ML-r²SCAN gives ordered K0.5Li0.5Th2Te3 (space group R-3m, no. 166) a formation energy of -1.3 eV/atom.
ML-r²SCAN predicts that Ca2Bi2S2Se3 (space group C2/m, no. 12) has a static dielectric constant of 37.
ML-r2SCAN with hybrid band edges predicts that amorphous LaYO3 on monolayer WSe2 (remark: a learned potential made the glass; this method failed a lab check) has an electron barrier of 3.0 eV.
ML-r²SCAN gives Mn6TeO12 (space group R-3, no. 148) a mean electron effective mass of 2.2 m_e.